# Estimates from a network trained on simulations (not calculations)

[ML-r²SCAN] trigonal Al2Sc10Zr11Mg (P-3m1): 33 component of the elastic stiffness tensor in Voigt notation = 135 GPa
[ML-r²SCAN] hexagonal SnNiDy (P-62m): 33 component of the elastic stiffness tensor in Voigt notation = 146 GPa
[ML-r2SCAN+rVV10] monoclinic ScSiSe4 (P2/m): 33 component of the elastic stiffness tensor in Voigt notation = 35 GPa
[ML-r²SCAN] P3RuMo (C2/m): 33 component of the elastic stiffness tensor in Voigt notation = 377 GPa
[ML-r²SCAN] triclinic Au3Rh12Zn8La17Ca6 (P-1): 33 component of the elastic stiffness tensor in Voigt notation = 81 GPa
[ML-r²SCAN] tetragonal SrBS2F (P4/nmm): 33 component of the elastic stiffness tensor in Voigt notation = 69 GPa
[ML-r²SCAN] tetragonal Ni4Zr3Sb2As2 (I-42m): 33 component of the elastic stiffness tensor in Voigt notation = 214 GPa
[ML-r²SCAN] SnZr (P63mc): 33 component of the elastic stiffness tensor in Voigt notation = 157 GPa
[ML-r2SCAN+rVV10] IrC10N2H10I2 (P-1): 33 component of the elastic stiffness tensor in Voigt notation = 23 GPa
[ML-r2SCAN+U] monoclinic Sn8Cr3ScO16 (C2/m): 33 component of the elastic stiffness tensor in Voigt notation = 128 GPa
[ML-r²SCAN] rhombohedral Zr9Ba5 (R-3m): 33 component of the elastic stiffness tensor in Voigt notation = 49 GPa
[ML-r²SCAN] orthorhombic CuBiO3 (Pnma): 33 component of the elastic stiffness tensor in Voigt notation = 87 GPa
[ML-r²SCAN] tetragonal BaPd2SbAl (P4/nmm): 33 component of the elastic stiffness tensor in Voigt notation = 97 GPa
[ML-r2SCAN+rVV10] MnSn5Se6 (C2/m): 33 component of the elastic stiffness tensor in Voigt notation = 78 GPa
[ML-r2SCAN+rVV10] Ca4MgZnTe6 (Immm): 33 component of the elastic stiffness tensor in Voigt notation = 79 GPa
[ML-r2SCAN+rVV10] trigonal KAgCl2 (potassium dichloroargentate) (P3m1): 33 component of the elastic stiffness tensor in Voigt notation = 34 GPa
[ML-r²SCAN] Sc2AgGa3 (P3m1): 33 component of the elastic stiffness tensor in Voigt notation = 141 GPa
[ML-r²SCAN] hexagonal SnAl2Pd3Ba5 (P-6m2): 33 component of the elastic stiffness tensor in Voigt notation = 49 GPa
[ML-r²SCAN] hexagonal Pb3ScLa5 (P63/mcm): 33 component of the elastic stiffness tensor in Voigt notation = 79 GPa
[ML-r²SCAN] orthorhombic Au4Pd3Zr (Immm): 33 component of the elastic stiffness tensor in Voigt notation = 220 GPa
[ML-r²SCAN] tetragonal SnAlCuNiY (P4/nmm): 33 component of the elastic stiffness tensor in Voigt notation = 142 GPa
[ML-r2SCAN+U] tetragonal MoMnZnO6 (P42nm): 33 component of the elastic stiffness tensor in Voigt notation = 414 GPa
[ML-r²SCAN] monoclinic F2PtAu2 (C2/m): 33 component of the elastic stiffness tensor in Voigt notation = 102 GPa
[ML-r²SCAN] Sr5Y5Sn8Rh2 (P4/mmm): 33 component of the elastic stiffness tensor in Voigt notation = 88 GPa